Estimates, from a fitted model

For each compound: ML-estimated band gap [electronvolts]; ML-estimated high-frequency dielectric constant; ML-estimated Young modulus [gigapascals]
Cd0.4Mg0.6F2 is 8.44 2.03 103
ScCuSe2 is 1.29 9.1 81
Sr2Cr0.8Nb0.2CoO5.89 is 1.08 5.4 131
GeB4S7 (Pmn2_1) is 3.13 6.7 102
Sn0.4Ca0.6S is 1.91 7.3 75
SrGa2Sb2 is 0.28 14.4 67
Ba5Sn3S12 is 2.50 4.94 41.0
Mg0.1Mn0.9SiN2 is 3.69 4.98 234
Na2Cd3As4O14 is 4.08 3.12 86
K3LaBr6 is 5.19 2.77 17.5
Dy4Ti(SO)4 is 0.96 6.1 127
Ga0.8Fe1.2O3 is 2.13 4.75 208
SnS0.7Se0.3O3 is 3.74 3.74 37.9
Mg0.9Sb0.1O2 is 4.47 2.89 168
BaHf0.17Ti0.83O3 is 3.27 5.1 191
Ba0.99La0.01SnO3 is 3.30 4.24 245
Li0.9Na2.1AlP2 is 2.19 6.2 63
K3Cr2Sb3S12 is 1.38 6.0 33.1
Bi2S5 is 1.11 11.4 43.8
Y3InS6 is 2.25 6.1 77
GdBiSe3 is 0.57 13.9 57
TlAg0.92Cu0.08Te is 0.61 14.6 30.5
P0.95Sb0.05 is 0.59 11.1 53
NiSe9 is 1.37 10.0 32.3
Ga2GeHgSe6 is 2.00 7.6 51
Sr3GdInS6 is 2.93 5.5 72
Ga2SnGe0.9Si0.1S6 is 2.21 6.5 43.9
CsNbSO6 is 3.67 3.17 60
Nb2Tl4O11 is 2.45 5.9 128
Cu3NbF3.94Se0.06 is 1.91 4.88 63
Br6Pb4S0.01Se0.99 is 2.61 6.5 24.8
Hg0.03Ca0.97F2 is 9.55 2.02 105